Properties predicted by machine learning (not calculations).

Formula & Space group & System & Theory & Remark & Result \\
\hline
germanium (Ge) & P6$_{3}$/mmc & single silver impurity atom & ML-r²SCAN & - & solution energy relative to the elemental solute 1.6 eV \\
Y$_{2}$ScZrAs$_{4}$ & P2/m & (001) facet & ML-r²SCAN & - & E$_{vac}$ − E$_{F}$ 3.1 eV \\
Bi2Sn3Te6 & R-3m & (0001) surface & ML-RPBE & - & H adsorption energy (RPBE) 1.3 eV \\
HfZr4Ti2TcSe16 & C2/m & (001) surface & ML-r2SCAN+rVV10 & - & E$_{vac}$ − E$_{VBM}$ 5.8 eV \\
film of cubic rubidium chloride (100) on orthorhombic calcium chloride (110) & - & - & ML-r2SCAN+rVV10 with HSE06 band edges & - & barrier height for holes going from RbCl to CaCl$_{2}$ 0.6 eV \\
LuMg$_{8}$Al$_{4}$CdIn$_{10}$ & Amm2 & - & ML-r²SCAN & - & predicted electronic band gap 0.0 eV \\
CaRhSbO$_{6}$ & Pc & - & ML-r²SCAN & - & ħω_p 0.3 eV \\
crystalline HfWC2 on amorphous HfO2 with 4.5 O/nm² between them & - & - & ML-r²SCAN & a learned potential made the glass; this method failed a lab check & effective work function (EWF) 3.9 eV \\
Ba$_{3}$Si$_{6}$Ag$_{6}$Mo$_{2}$O$_{22}$ & P2$_{1}$/m & - & ML-r²SCAN & - & r2SCAN electronic dielectric constant 4.0 \\
phosphorus (P) & R$\bar{3}$m & single silver impurity atom & ML-r2SCAN+rVV10 & - & solution energy relative to the elemental solute 1.2 eV \\
amorphous Fe$_{57}$P$_{33}$W$_{10}$ & - & - & ML-r²SCAN & a learned potential made the glass & mass density (ρ) 8.2 g/cm³ \\
AlAsO3 & C2/c & (110) surface & ML-r2SCAN+rVV10 & - & E$_{vac}$ − E$_{VBM}$ 6.6 eV \\
vanadium nitride (100) contact to ML gallium(II) sulfide & - & - & ML-r2SCAN+rVV10 with HSE06 band edges & this method failed a lab check & electron injection barrier 0.4 eV \\
amorphous La$_{2}$O$_{3}$-Al$_{2}$O$_{3}$-HfO$_{2}$ (molar ratio 55.4:23.2:21.4) & - & - & ML-r2SCAN+rVV10 & a learned potential made the glass & elastic modulus 92 GPa \\
SrTaNi$_{3}$ & Pmmm & - & ML-r²SCAN & - & bulk modulus B 93 GPa \\
Ga$_{0.625}$In$_{0.375}$As/Ga$_{0.0625}$Al$_{0.9375}$Sb interface, (001) orientation, at the in-plane lattice constant of InP & - & - & ML-HSE06 with spin–orbit coupling & this method failed a lab check & barrier height for electrons going from In$_{0.375}$Ga$_{0.625}$As to Al$_{0.9375}$Ga$_{0.0625}$Sb 0.8 eV \\
Sr$_{6}$In$_{3}$Sn$_{10}$Te$_{11}$S$_{15}$ & C2/m & - & ML-r2SCAN+rVV10 & - & G-modulus 18 GPa \\
amorphous HfO$_{2}$-ZrO$_{2}$-PbO (molar ratio 74:14:12) & - & - & ML-r2SCAN+rVV10 & a learned potential made the glass & mass density (ρ) 8.8 g/cm³ \\
Sc$_{5}$IrPd$_{4}$ & P4/mmm & (103) facet & ML-r²SCAN & - & E$_{vac}$ − E$_{F}$ 3.6 eV \\
MnCo$_{2}$Ni$_{9}$Ge$_{2}$ & R$\bar{3}$m & - & ML-r²SCAN & - & average linear thermal expansivity at T = 300 K 12 ppm/°C \\
Hg$_{2}$Ir & Cmcm & - & ML-r²SCAN & - & formation energy from the elements 0.2 eV per atom \\
ScCrSiSnBi$_{3}$ & Cm & - & ML-r2SCAN, quasi-harmonic to first order & - & mean linear thermal expansion coefficient at 300 K from r2SCAN 15 ppm/°C \\
LiB$_{6}$N$_{4}$ & P$\bar{3}$ & - & ML-PBEsol & - & electron-phonon resistivity at 300 K 10 μΩ-cm \\
Ba$_{3}$YAs$_{3}$ & C2/c & - & ML-r2SCAN+rVV10 & - & hole effective mass 0.8 m_0 \\